In place of calculations or measurements, all entries below give a machine-learned model's estimate of what the named method would yield. Some random noise has been added.

Within ML-predicted DFT-HSE06, the binding energy of the complex (energy cost of separating the pair) for neutral defects for Ca_Ga-Ni_i in CuAu-I ordered GaInAs2 (ordered alloy phase) comes to about 1.0 eV.
Next is a C–Cu defect pair (C_Al–Cu_La) in rhombohedral perovskite AlLaO3, where ML-predicted DFT-HSE06 puts the binding energy of the complex (positive = bound) for neutral defects at 4.8 eV.
The ML-predicted DFT-HSE06 prediction for the total complex binding energy (summed formation energies of the neutral constituents minus that of the neutral cluster) of a single GaS3V defect in diamond-cubic Ge is 6.9 eV.
The short answer is that the ML-predicted DFT-HSE06 complex binding energy (neutral pair from neutral constituents, energy cost of separating the pair) for a vacancy of O next to interstitial Ru in Cu2O (Pn-3m) is 1.85 eV.
If ML-predicted DFT-r2SCAN is used for an interstitial Hf atom at an interface site in the Zr0.9Y0.1O1.95/Si (100) stack (remark: an idealized interface; a learned potential made the glass), the resulting segregation energy per atom (most stable interface position minus a position inside the semiconductor) is -1.5 eV.
We consider C at an interstitial site next to a substitutional Fe impurity at the Ge site in zinc-blende SiGe (alloy with ordered site occupancy), for which the ML-predicted DFT-HSE06 binding energy (positive if they attract) (between neutral defects) is 2.3 eV.
If ML-predicted DFT-r2SCAN is used for the H_i defect at an interface site in the RhGe/Ge (100) stack (remark: an idealized interface), the resulting segregation energy is -1.1 eV.
